{"compound": "SrNi2F6", "space_group": "P-31m", "system": "at 300 K", "method": "ML-r2SCAN+U", "isotopically pure lattice thermal conductivity [W m-1 K-1]": 5}